Estimates, from a fitted model

ML-estimated E_g [eV]:
CsSmGeTe$_4$ is 1.11
TaHS$_2$O$_7$ is 4.46
NaTa$_3$(BiO$_3$)$_4$ is 3.41
Nd2MgSe4 is 2.20
SrLa$_8$HfSe$_6$N$_6$ is 1.95
NaZn$_4$P$_3$ is 1.44
RbSnPS$_4$ is 2.64
Ca7Te6Cl2O18 is 4.03